Estimates, from a fitted model

Columns: ML-estimated formation enthalpy [eV/atom]; ML-estimated room-temperature thermal conductivity [W/(m K)]
In2 Y1 -0.56, 16.1
LiSn2 -0.25, 25.0
Al3 Yb5 -0.35, 4.67
Eu1 I4 Li2 -1.61, 0.75
B1 Cl4 K1 -1.58, 1.11
NaCs2ErBr6 -2.17, 0.51
Os23 Y6 -0.10, 11.5
La1 N1 O4 -1.84, 2.96
Ba2NbN3 -1.21, 2.38
AgPrF4 -3.25, 1.23
Fe11 Ni1 -0.01, 54
Mg3 Re1 Rh2 Si1 Zr1 -0.55, 12.7
N6 Ni3 O28 Ta4 -1.33, 2.58
Ce1 Cl1 S1 -2.59, 1.44
Cl6 Lu1 Na1 Rb2 -2.44, 0.99
Rb4PbO4 -1.42, 1.02
B1 Ce3 -0.26, 9.1
Ga4 Ni6 Pd1 -0.42, 21.9
RbZnCl3 -1.84, 0.72
TmOs -0.34, 41.2
Fe2 Ru1 0.05, 41.0
Hg3(OH)2 -0.43, 1.32
Ti2 Zr1 -0.04, 16.3
Bi2 Cl2 Ge1 Ho2 O7 -2.37, 1.15
AsRhSe4 -0.35, 3.20
Eu3 Pb1 -0.57, 1.06
Mn4Cd3Fe2Br3F15 -2.36, 1.40
RbSe3 -0.57, 0.77
Eu3Ni2 (R-3) -0.20, 2.46
Zn2SiH2S5 -0.76, 2.17
SiHf3O8 -3.67, 4.59
C3 Na1 (I4/mcm, tetragonal) 0.17, 10.0